Estimates from a network trained on simulations for known or invented materials (not simulated directly):

[ML-r2SCAN+rVV10] Al15As3P2S15 (P21/c, monoclinic), at T = 300 K: lattice thermal conductivity κ_pure of isotopically pure material = 11.1 W/m-K
[ML-r2SCAN+rVV10] H8N4O3Tl5 (P21, monoclinic): hole effective mass = 1.81 m_e
[ML-r2SCAN and r2SCAN+rVV10] BeO2Zn (Pmn21, orthorhombic): static k value = 8.4
[ML-PBEsol] Ga5PbSi (P4/mmm, tetragonal), neutral Ga monovacancy (VGa), under gallium-rich conditions: E_form = -0.04 eV
[ML-r2SCAN+rVV10] P63/mmc Ru(10-10) on Pm-3m SrTiO3(110), fit 2 (remark: this method failed a lab check): ideal work of separation = 1.67 J/m^2
[ML-r2SCAN] Ni3Rh2Te8 (C2/m, monoclinic): Drude plasma energy ħΩ_p = 2.89 eV
[ML-r2SCAN] As2BaGe (Pnma, orthorhombic): ρ(300 K) = 94 μΩ cm
[ML-r2SCAN] BPt3 on 4H-SiC(000-1): interfacial energy = 0.35 J/m^2